Machine-learning estimates:

ML-r²SCAN run on Fe2Pt2B in R-3m, rhombohedral finished: N(EF) = 0.57 per eV per atom
ML-r²SCAN+rVV10 run on SrCaPdAl in R3m, rhombohedral finished: N(EF) = 0.8 per eV per atom
ML-r²SCAN run on Pd2Pt8Hf in C2/m, monoclinic finished: N(EF) = 1.1 per eV per atom
ML-r²SCAN run on Hf3Rh4 in R-3 finished: N(EF) = 0.59 per eV per atom
ML-r²SCAN run on TaNi4 in I4/mmm, tetragonal finished: N(EF) = 0.58 per eV per atom
ML-r²SCAN run on BaSrGa3 in Cmcm, orthorhombic finished: N(EF) = 0.68 per eV per atom
ML-r²SCAN run on Zr4AgB3 in P63/mmc finished: N(EF) = 0.52 per eV per atom
ML-r²SCAN run on Li2Cu4ZnGe in R-3m, rhombohedral finished: N(EF) = 0.24 per eV per atom
ML-r²SCAN+rVV10 run on BaBiP in Cmcm, orthorhombic finished: N(EF) = 0.33 per eV per atom
ML-r²SCAN run on Zr4Pt2C in Fd-3m, cubic finished: N(EF) = 0.69 per eV per atom
ML-r²SCAN run on SiGe2Ir in Amm2, orthorhombic finished: N(EF) = 0.28 per eV per atom
ML-r²SCAN run on Hf3Ti3Ge2Si in P-62m, hexagonal finished: N(EF) = 0.45 per eV per atom
ML-r²SCAN run on Ca2Ag3Sn in P321, trigonal finished: N(EF) = 0.36 per eV per atom
ML-r²SCAN run on Ba4CdIr3O12 in C2/m, monoclinic finished: N(EF) = 0.31 per eV per atom
ML-r²SCAN run on ZrSc3Zn in P-1 finished: N(EF) = 0.9 per eV per atom
ML-r²SCAN run on ScZr7 in P-6m2, hexagonal finished: N(EF) = 0.7 per eV per atom
ML-r²SCAN run on MgPt2Zn2Si2 in R-3m, rhombohedral finished: N(EF) = 0.23 per eV per atom
ML-r²SCAN run on Sc2RhSn in P-42m, tetragonal finished: N(EF) = 0.51 per eV per atom
ML-r²SCAN run on MgNiBi in F-43m finished: N(EF) = 0.45 per eV per atom
ML-r²SCAN run on Hf6Co4AgBiB4N2 in P-1, triclinic finished: N(EF) = 0.36 per eV per atom
ML-r²SCAN run on Th3Mg6Si36Pt4W4 in P-6, hexagonal finished: N(EF) = 0.21 per eV per atom
ML-r²SCAN run on CaPdGaAl in R3m finished: N(EF) = 0.44 per eV per atom
ML-r²SCAN run on Ba3Al2Sn3 in Cmcm, orthorhombic finished: N(EF) = 0.23 per eV per atom
ML-r²SCAN run on Co2PtGa5 in P42/m, tetragonal finished: N(EF) = 0.22 per eV per atom